Estimates for ideal, clean interfaces

With surrogate r²SCAN+rVV10, we obtain for the cubic TmAu(100)/cubic LaPb3(100) interface a work of separation (WoS) of 2.34 J m-2.
With surrogate r²SCAN+rVV10, we obtain for the cubic LaCd(110)/orthorhombic La3TaO7(001) interface (remark: this method failed a lab check: work of separation) a work of separation (WoS) of 1.95 J m-2.
With surrogate r²SCAN+rVV10, we obtain for the cubic Bi2Ir2O7(111)/hexagonal Ti5Si3(0001) interface a work of separation (WoS) of 4.39 J m-2.
With surrogate r²SCAN+rVV10, we obtain for the cubic Co2FeAl(100)/tetragonal BaNb4O6(100) interface a work of separation (WoS) of 4.69 J m-2.
Calculations on P63/mcm Hf5Ge3(10-10) on Cc Ga2Se3(010) with surrogate r²SCAN+rVV10 (remark: this method failed a lab check: work of separation) yield a work of separation (WoS) of 2.44 J m-2.
Calculations on the cubic YMg(111)/monoclinic MoO2(010) interface with surrogate r²SCAN+rVV10 yield a work of separation (WoS) of 3.83 J m-2.
Calculations on the orthorhombic Cr3C2(101)/hexagonal WS2(0001) interface with surrogate r²SCAN+rVV10 (remark: this method failed a lab check: work of separation) yield a work of separation (WoS) of 0.96 J m-2.
With surrogate r²SCAN+rVV10, we obtain for P63/mmc Ta2AlC(0001) on Fm-3m SrO(100) (remark: this method failed a lab check: work of separation) a work of separation (WoS) of 1.16 J m-2.
Calculations on the hexagonal Ta4AlC3(0001)/cubic NbRh3(111) interface with surrogate r²SCAN+rVV10 yield a work of separation (WoS) of 5.38 J m-2.
With surrogate r²SCAN+rVV10, we obtain for the hexagonal AuSn(0001)/cubic CaTe(100) interface (remark: this method failed a lab check: work of separation) a work of separation (WoS) of 0.89 J m-2.
With surrogate r²SCAN+rVV10, we obtain for the orthorhombic LaGaO3(110)/hexagonal MoS2(0001) interface a work of separation (WoS) of 0.37 J m-2.
With surrogate r²SCAN+rVV10, we obtain for TiN(001) deposited on BaF2(111) (fluorite type) (remark: this method failed a lab check: a work of adhesion's change between two substrates) an interfacial cleavage energy of 0.64 J m-2.
With surrogate r²SCAN+rVV10, we obtain for the cubic NdS(100)/tetragonal NbRu(110) interface a work of separation (WoS) of 2.2 J m-2.
With surrogate r²SCAN+rVV10, we obtain for the cubic Pd(111)/orthorhombic PdGe(011) interface a work of separation (WoS) of 3.23 J m-2.
Calculations on the cubic NbO(100)/tetragonal TaP(101) interface with surrogate r²SCAN+rVV10 yield a work of separation (WoS) of 3.68 J m-2.
Calculations on the cubic LaMg(110)/cubic ZnAl2O4(110) interface with surrogate r²SCAN+rVV10 (remark: this method failed a lab check: work of separation) yield a work of separation (WoS) of 2.09 J m-2.